Machine-learning estimates, not calculations

1. tetragonal Zr₃Te(110)/orthorhombic CsPbBr₃(010) junction: ML-predicted r2SCAN+rVV10 (remark: this method failed a lab check: work of separation) ideal work of separation 2.01 J/m2
2. TiSi₂(010) (Fddd)/cubic V(110) junction: ML-predicted r2SCAN+rVV10 ideal work of separation 4.55 J/m2
3. hexagonal MoP(0001)/hexagonal La₁₀Si₈O₃(101̄0) junction: ML-predicted r2SCAN+rVV10 ideal work of separation 3.23 J/m2
4. Fm-3m YSb(100) on P63/mmc Dy(10-10): ML-predicted r2SCAN+rVV10 ideal work of separation 1.5 J/m2
5. hexagonal NiSb(101̄0)/tetragonal CaGeN₂(001) junction: ML-predicted r2SCAN+rVV10 (remark: this method failed a lab check: work of separation) ideal work of separation 1.05 J/m2
6. tetragonal CuAl₂(101)/trigonal Te(101̄0) junction: ML-predicted r2SCAN+rVV10 (remark: this method failed a lab check: work of separation) ideal work of separation 1.08 J/m2
7. Fd-3m PrMg2(100) on P-4m2 InGaAs2(001) [zincblende (100)]: ML-predicted r2SCAN+rVV10 (remark: this method failed a lab check: work of separation) ideal work of separation 2.54 J/m2
8. P63/mmc AuSn(0001) on Pm-3m TmTl(111): ML-predicted r2SCAN+rVV10 ideal work of separation 2.75 J/m2